Properties predicted by machine learning for real and hypothetical materials

Compound  Method  Work of separation without relaxation [J/m²]
ML PtSe2 in contact with ZrSiTe  ML-r²SCAN+rVV10  0.27
monolayer α-In2Se3 (tetrahedral In down) on Mg(0001)  ML-r²SCAN+rVV10  1.00
ML MoSi2N4 in contact with Nb2CS2  ML-r²SCAN+rVV10  0.33
ML WSe2 in contact with Pt3Sn (111)  ML-r²SCAN+rVV10  0.79
monolayer TiS3 on Zn(10-10)  ML-r²SCAN+rVV10  0.45
ML Bi2Te3 in contact with Pd (100)  ML-r²SCAN+rVV10  2.42
monolayer MoSe2 on MoSi2(110)  ML-r²SCAN+rVV10  0.78
ML BiOI in contact with Ca2N  ML-r²SCAN+rVV10  1.36
ML PtSe2 in contact with Ni (100)  ML-r²SCAN+rVV10  1.83
ML InSe in contact with TiSe2  ML-r²SCAN+rVV10  0.24
monolayer SnS on In(001)  ML-r²SCAN+rVV10  0.47
ML ZrSe2 in contact with 1T-TaSe2  ML-r²SCAN+rVV10  0.27
monolayer PdS2 on Ta2Se  ML-r²SCAN+rVV10  0.33
monolayer phosphorene on Zn(10-10)  ML-r²SCAN+rVV10  0.51
ML PtTe2 in contact with VS2  ML-r²SCAN+rVV10  0.34
ML ZrNCl in contact with ZrSiS  ML-r²SCAN+rVV10  0.24
ML WSi2N4 in contact with Nb (110)  ML-r²SCAN+rVV10  0.46
ML arsenene in contact with Ru (11-20)  ML-r²SCAN+rVV10  4.71
monolayer WS2 on HfTe2  ML-r²SCAN+rVV10  0.26
ML Bi2Te3 in contact with Ru (10-11)  ML-r²SCAN+rVV10  2.98
ML ZrS3 in contact with VTe2  ML-r²SCAN+rVV10  0.30
ML BiOCl in contact with Au (100)  ML-r²SCAN+rVV10  0.40
ML PbI2 in contact with 1T-TaSe2  ML-r²SCAN+rVV10  0.21
ML MoSSe (Se side down) in contact with Sb (0001)  ML-r²SCAN+rVV10  0.24